GeTcSi4 [P21/m], (102) surface / ML-r2SCAN / surface formation energy 1.44 J/m^2
AuCa$_4$Sb$_3$ [P$\bar{3}$1m], (0001) face / ML-r2SCAN / surface formation energy 0.46 J/m^2
La3PN [P21/m], (10-1) surface / ML-r2SCAN / surface formation energy 0.63 J/m^2
Sb$_2$SeS$_2$ [Pnma], (201) face / ML-r2SCAN+rVV10 / surface formation energy 0.25 J/m^2
TaCB [P6$_3$/mmc], (10$\bar{1}$2) face / ML-r2SCAN / surface formation energy 2.03 J/m^2
PdMnGe [P6$_3$/mmc], (10$\bar{1}$3) face / ML-r2SCAN / surface formation energy 1.11 J/m^2
C$_{24}$H$_{26}$Cr [P$\bar{1}$], (111) face / ML-r2SCAN+rVV10 / surface formation energy 0.10 J/m^2
Ag$_2$Cu$_3$Al$_5$Mn$_2$ [R$\bar{3}$m], (01$\bar{1}$8) face / ML-r2SCAN / surface formation energy 1.21 J/m^2